Surrogate-model predictions

{"compound": "Ni3S2(10-11) covered by Cu(100)", "method": "ML-estimated r2SCAN+rVV10", "interface separation energy [J m-2]": 2.11}
{"compound": "P63/mmc LaSeF(10-12) on P-3m1 Ge2As2Te5(0001)", "method": "ML-estimated r2SCAN+rVV10", "interface separation energy [J m-2]": 0.43}
{"compound": "Fd-3m YNi2(100) on I41/amd MoB(001)", "method": "ML-estimated r2SCAN+rVV10", "interface separation energy [J m-2]": 4.07}
{"compound": "Ir(111) on MgGa2O4(001)", "method": "ML-estimated r2SCAN+rVV10", "remark": "this method failed a lab check: a work of adhesion's change between two substrates", "work of interfacial separation per unit area [J m-2]": 1.08}
{"compound": "Cs2HgO2(110) covered by Li2PdO2(001)", "method": "ML-estimated r2SCAN+rVV10", "interface separation energy [J m-2]": 0.76}
{"compound": "OsSb2(110) covered by trigonal Si3N4(10-10)", "method": "ML-estimated r2SCAN+rVV10", "interface separation energy [J m-2]": 1.23}
{"compound": "Pb(111) on YB2(10−11) (aluminium diboride structure)", "method": "ML-estimated r2SCAN+rVV10", "remark": "this method has passed no lab check, and failed one on pairs that react", "work of interfacial separation per unit area [J m-2]": 1.59}
{"compound": "CuPd(110) on MoSi2(110) (molybdenum disilicide structure)", "method": "ML-estimated r2SCAN+rVV10", "remark": "this method has passed no lab check, and failed one on pairs that react", "work of interfacial separation per unit area [J m-2]": 3.83}
{"compound": "CrN(100) covered by CuSbS2(001)", "method": "ML-estimated r2SCAN+rVV10", "interface separation energy [J m-2]": 0.88}
{"compound": "Ca3V2O8(100) covered by RuO2(110)", "method": "ML-estimated r2SCAN+rVV10", "remark": "this method failed a lab check: work of separation", "interface separation energy [J m-2]": 0.79}
{"compound": "HfH2(101) covered by IrSi(011)", "method": "ML-estimated r2SCAN+rVV10", "interface separation energy [J m-2]": 3.15}
{"compound": "K2SnCl6(100) covered by Tm(10-10)", "method": "ML-estimated r2SCAN+rVV10", "remark": "this method failed a lab check: work of separation", "interface separation energy [J m-2]": 1.38}